Learned estimates of DFT results for materials that may not exist

Calculations on Mn2RhIr9 [P4/mmm] with ML-DFT-r2SCAN yield a heat of formation of -0.1 eV/atom.
Calculations on a Cr$_{3}$Si/CdSe(0001) Schottky contact with ML-DFT-r2SCAN yield an interface energy of 1.7 J m-2.
With ML-r2SCAN+U, we obtain for LaBi3Mn4O12 [Im-3] a plasma frequency of 2.5 eV.
With ML-r2SCAN, quasi-harmonic to first order, we obtain for Zr4Sc3Al2Ni3 [P3m1] a r²SCAN orientation-averaged coefficient of linear thermal expansion at 300 K of 9 ppm/K.